Surrogate-model predictions

The Ca_Al-Sn_Al pair in wurtzite AlN in P63mc was studied in ML-HSE06, where its complex binding energy with E_F at the valence band's top equals -0.2 eV. Si on O moving with a neighbouring V_O, q = -2 in HfO2 (polar orthorhombic) was studied in ML-predicted r2SCAN, where its kinetic barrier to long-range diffusion equals 3.14 eV. Within estimated DFT-HSE06, the complex formed by substitutional F on the O site and interstitial vanadium in baddeleyite (ZrO2) is found to have an E_bind for neutral pair from neutral constituents (energy released on pairing) of 0.67 eV. Interstitial vanadium diffusion in elemental silicon (q = +1) was studied in estimated HSE06, where its migration barrier equals 1.22 eV. A V_Si vacancy beside platinum on the germanium site in SiGe, ordered as zinc blende (the real alloy is random) was studied in estimated HSE06 (remark: shallow levels aren't counted), where its -1/-2 level, VBM-referenced equals 0.62 eV. Interstitial vanadium diffusion in zinc-blende GaAs (charge state 0) was studied in estimated r2SCAN meta-GGA, where its migration barrier equals 1.15 eV. Within surrogate r2SCAN, diffusing C interstitials carrying total charge +2 in GeO2 in P3121 (α-quartz) is found to have an activation energy for migration of 1.19 eV. An empty Hf lattice site adjacent to a single In atom replacing Zr in HfZrO4 in Pc (an ordered alloy) was studied in ML-estimated HSE06, where its complex binding energy for total charge -5 equals -0.41 eV. Within surrogate HSE06, one Cu atom in an interstitial position immediately neighbouring F at an interstitial site in low quartz (SiO2) (remark: shallow levels aren't counted) is found to have a ε(+1/0) − E_V of 2.53 eV. A single Fe interstitial next to the Si-on-N substitution in beta-Si3N4 was studied in estimated HSE06, where its binding energy evaluated at the valence band's top equals -0.06 eV. Within ML-predicted r2SCAN, Mn(i), q = +3 in wurtzite ZnO is found to have a rate-limiting migration barrier of 0.89 eV. Within surrogate HSE06, Hf on B's site next to interstitial Fe in cubic BN (remark: shallow levels aren't counted) is found to have a +3/+2 level below the conduction band minimum of 5.01 eV. Within estimated HSE06, substitutional Mg on the C sublattice beside F replacing a C atom in 4H-SiC in P63mc is found to have a stabilization energy of the pair in F_C(+1) + Mg_C(-2) → F_C–Mg_C(-1) of 2.45 eV. A single Cu atom replacing Al next to substitutional Mn on the Al site in θ-Al2O3 was studied in surrogate HSE06, where its binding energy of the neutral pair equals 1.14 eV. Within ML-estimated HSE06, the +1 state of the interstitial Cr atom in zinc-blende CdTe is found to have a migration barrier of 0.49 eV. The Sn_C-Cr_i complex in diamond was studied in estimated HSE06, where its association energy for Sn_C(0) + Cr_i(+1) → Sn_C–Cr_i(+1) equals 0.69 eV.